compound & symmetry & case & theory & remark & formation energy of the defect with the Fermi level at mid-gap, under growth conditions that favour it [eV] \\
\hline
Mg4Zr3GeO12 & I4mm & Ge_{Mg} & an ML model of the study of a defect (r2SCAN, against HSE06's band edges, with one trapped carrier's self-interaction removed) & further charges may be stable & -0.54 \\